ML estimates for known or invented materials (not simulated directly):

compound; space group; system; functional; result
Sc3SiSb; I4/mmm; (111) surface; ML-RPBE; adsorption energy of S by RPBE -3.00 eV
hexagonal V4SiC2P; P-6m2; (10-11)-oriented surface; an ML model of the study of adsorption in HSE06 (starting from r2SCAN's structures); adsorption energy of H by HSE06 -0.67 eV
monoclinic Ag4SrH4F15; P21/m; (001)-oriented surface; ML-BEEF-vdW, on RPBE's structures; adsorption energy of N by BEEF-vdW 2.86 eV
monoclinic Zn2Zr4S; C2/m; (001)-oriented surface; ML-r2SCAN; adsorption energy of H2O by r2SCAN -1.18 eV
As2Te2S; R-3m; (0001) surface; an ML model of the study of adsorption in HSE06 (starting from r2SCAN's structures); adsorption energy of H by HSE06 1.13 eV
monoclinic Sb28Be3Si5; Cm; (001)-oriented surface; ML-r2SCAN; adsorption energy of S by r2SCAN -0.49 eV
tetragonal Sc9Cu2La; I41/amd; (210)-oriented surface; ML-RPBE; adsorption energy of H by RPBE -1.03 eV
InGeSe; R-3m; (10-17) surface; an ML model of the study of adsorption in HSE06 (starting from r2SCAN's structures); adsorption energy of O by HSE06 1.34 eV